## Ba3PBr3 (space group I4132)
ML-r²SCAN+rVV10 results
electron effective mass m*: 0.63 m0

## (110) orthorhombic AgCaLaSSe2 surface (space group Cmcm), from the bulk band edges
ML-r²SCAN results
ionization potential (IP): 5.50 eV